Machine-learning estimates, not calculations

formula; method; remark; work of separation W_sep [J/m²]
CuPd(110) on MoB2(01−12) (rhombohedral MoB2 structure); surrogate r²SCAN+rVV10; this method has passed no lab check, and failed one on pairs that react; 3.49
P-6m2 WC(10-11) on Fm-3m ZrB12(100); surrogate r²SCAN+rVV10; -; 4.59
Ba2ZnSb2(110)/Li3N(10-10); surrogate r²SCAN+rVV10; -; 0.67
V3B2(100)/TaSb2(20-1); surrogate r²SCAN+rVV10; -; 3.04